Surrogate-model predictions for known or invented materials.

cubic SrN2O6 (110) on orthorhombic Sr3Sn2O7 (100) | ML-r²SCAN+rVV10 with HSE06 band edges | conduction offset (film less substrate) -0.69 eV
F-43m AlAs(110) on C2/c SnNb2O6(100) | ML-r²SCAN+rVV10 with HSE06 band edges | conduction offset (film less substrate) 0.00 eV
Fd-3m Si(111) on Pm-3m K3AuO(110) | ML-r²SCAN+rVV10 with HSE06 band edges | conduction offset (film less substrate) -0.05 eV
orthorhombic YF3 (101) on tetragonal WO3 (001) | ML-r²SCAN+rVV10 with HSE06 band edges | conduction offset (film less substrate) 5.98 eV
I4/mmm Nd2O2Te(101) on P42/mnm SnO2(110) | ML-r²SCAN+rVV10 with HSE06 band edges (remark: 4f levels left out) | conduction offset (film less substrate) 2.65 eV
hexagonal AgCoO2 (0001) on cubic CdTe (110) | ML-r²SCAN+rVV10 with HSE06 band edges | conduction offset (film less substrate) 1.33 eV
I41/amd GdVO4(110) on I-4 Cu2ZnSnS4(100) | ML-r²SCAN+rVV10 with HSE06 band edges (remark: 4f levels left out) | conduction offset (film less substrate) 0.18 eV
P213 ZrOS(110) on R-3m AgScO2(0001), fit 3 | ML-r²SCAN+rVV10 with HSE06 band edges | conduction offset (film less substrate) -1.77 eV
cubic CsH (100) on tetragonal GeO2 (100) | ML-r²SCAN+rVV10 with HSE06 band edges | conduction offset (film less substrate) 3.17 eV
hexagonal MoSe2 (0001) on cubic InAs (110) | ML-r²SCAN+rVV10 with HSE06 band edges | conduction offset (film less substrate) 0.88 eV
trigonal CaMg2Sb2 (0001) on orthorhombic Ca2Ge (001) | ML-r²SCAN+rVV10 with HSE06 band edges | conduction offset (film less substrate) -0.18 eV
HfO2 (010) (Pbca) on tetragonal CuBSe2 (101) | ML-r²SCAN+rVV10 with HSE06 band edges | conduction offset (film less substrate) 0.02 eV
cubic ZnSe (110) on cuprite Cu2O (110) | ML-r²SCAN+rVV10 with HSE06 band edges | conduction offset (film less substrate) -0.23 eV
Pnma LaGaO3(110) on I-42d CuGaS2(101) | ML-r²SCAN+rVV10 with HSE06 band edges | conduction offset (film less substrate) 0.73 eV
kesterite Cu2ZnGeTe4 (001) on hexagonal CdS (11-20) | ML-r²SCAN+rVV10 with HSE06 band edges | conduction offset (film less substrate) -0.23 eV
cubic CdTe (110) on cubic GaP (100) | ML-r²SCAN+rVV10 with HSE06 band edges | conduction offset (film less substrate) -0.83 eV
rhombohedral IrF3 (10-14) on cubic KBr (100), fit 2 | ML-r²SCAN+rVV10 with HSE06 band edges | conduction offset (film less substrate) -0.72 eV
half-Heusler LiZnP (110) on cubic MgS (100) | ML-r²SCAN+rVV10 with HSE06 band edges | conduction offset (film less substrate) -0.16 eV
orthorhombic BaCO3 (001) on cubic CaF2 (111) | ML-r²SCAN+rVV10 with HSE06 band edges | conduction offset (film less substrate) -0.12 eV
orthorhombic SrSnO3 (010) on α-ZnAl2S4 (100) | ML-r²SCAN+rVV10 with HSE06 band edges | conduction offset (film less substrate) -0.91 eV
cubic ScPtSb (110) on orthorhombic AlTaO4 (010) | ML-r²SCAN+rVV10 with HSE06 band edges | conduction offset (film less substrate) 0.13 eV
hexagonal Al5C3N (0001) on tetragonal HfO2 (100) | ML-r²SCAN+rVV10 with HSE06 band edges | conduction offset (film less substrate) -1.41 eV
tetragonal ThOTe (001) on α-B6O (10-11) | ML-r²SCAN+rVV10 with HSE06 band edges | conduction offset (film less substrate) -1.42 eV
cubic NaCl (110) on cubic Si (111) | ML-r²SCAN+rVV10 with HSE06 band edges | conduction offset (film less substrate) 1.18 eV
R-3 CaPtF6(01-12) on Fm-3m BaSe(100) | ML-r²SCAN+rVV10 with HSE06 band edges | conduction offset (film less substrate) -1.21 eV
orthorhombic Rb2ZnCl4 (010) on tetragonal SrO2 (001) | ML-r²SCAN+rVV10 with HSE06 band edges | conduction offset (film less substrate) -0.50 eV
cubic CeO2 (110) on tetragonal WO3 (001) | ML-r²SCAN+rVV10 with HSE06 band edges | conduction offset (film less substrate) 3.00 eV
hexagonal SrCuAs (0001) on orthorhombic Ca2Sn (100) | ML-r²SCAN+rVV10 with HSE06 band edges | conduction offset (film less substrate) 0.21 eV
cubic RuSi (100) on cubic CdSe (110) | ML-r²SCAN+rVV10 with HSE06 band edges | conduction offset (film less substrate) 0.33 eV
Pnma LaYO3(100) on Pm-3m KTaO3(110), fit 2 | ML-r²SCAN+rVV10 with HSE06 band edges | conduction offset (film less substrate) 3.15 eV
Fm-3m Na2Se(111) on Pn-3m Cu2O(111), fit 2 | ML-r²SCAN+rVV10 with HSE06 band edges | conduction offset (film less substrate) 0.01 eV
Fm-3m MgS(100) on Pnma Ca3AsN(100) | ML-r²SCAN+rVV10 with HSE06 band edges | conduction offset (film less substrate) -0.24 eV